Estimates, from a fitted model

# ML-estimated work function Φ [eV]; ML-estimated formation enthalpy per atom [eV/atom]; ML-estimated Youngs modulus [GPa]; ML-estimated Debye temperature [K]
V2S3 is 5.12, -1.1, 123, 412
NaSi0.98Ge0.02 is 3.41, -0.07, 28.1, 318
Pb$_{0.95}$Tb$_{0.05}$P is 4.46, -0.15, 66, 193
Rb3Se2 is 3.06, -1.2, 21.7, 147
Mn$_{0.08}$Pt$_{0.92}$ (space group Fm$\bar{3}$m, #225) is 5.59, -0.10, 194, 244
Ca$_{3}$BPCCl$_{2}$ is 3.68, -1.4, 67, 379
Hf$_{0.1}$Nb$_{0.9}$B$_{2}$ is 4.47, -0.77, 532, 818
BiTeBr$_{0.85}$Cl$_{0.15}$ is 5.37, -0.46, 28.0, 137
Zn0.2Sn1.8N2 is 4.77, 0.01, 161, 387
AsSe2 is 4.95, -0.11, 28.0, 166
HgAsSe$_{3}$F$_{6}$ (space group C2/m, #12) is 5.87, -1.4, 26.9, 174
CsRh$_{2}$As$_{2}$ is 1.71, -0.67, 77, 220
Ag0.98Cu0.02 is 4.38, 0.01, 85, 227
F is 6.54, -0.22, 8.9, 157
Sb0.001Si0.999 is 4.87, -0.07, 156, 632
La$_{0.52}$Sr$_{0.48}$B$_{6}$ is 2.63, -0.47, 341, 844
AlB is 4.42, -0.12, 209, 745
La$_{2}$SSe$_{2}$ is 4.08, -2.4, 80, 248
HfS1.19Se0.81 is 5.38, -1.7, 63, 212
KC$_{3}$ is 3.47, 0.11, 31.8, 282
Er0.97Sr0.03Si1.67 is 3.99, -0.66, 143, 382
Mo$_{3}$Sn$_{2}$Se$_{8}$ is 4.86, -0.56, 61, 210
AlCo$_{2}$ is 4.66, -0.32, 194, 473
P6Au23 is 4.95, 0.04, 64, 140
SrCu is 2.66, -0.06, 25.7, 173
Al$_{0.75}$In$_{0.25}$ (space group Fm$\bar{3}$m, #225) is 4.14, 0.02, 52, 278
Cs$_{3}$C$_{13}$Br$_{4}$N$_{13}$ is 4.78, 0.19, 10.2, 140
N$_{2}$Sn$_{1.6}$Zn$_{0.4}$ is 4.59, 0.02, 169, 394
TiHgBN$_{3}$ is 5.01, -0.71, 126, 339
V$_{2}$Se$_{1.5}$O$_{1.5}$ is 4.31, -1.7, 119, 320
VP$_{6}$ is 5.06, -0.29, 121, 432
Ti8Si3C5 is 4.41, -0.9, 334, 776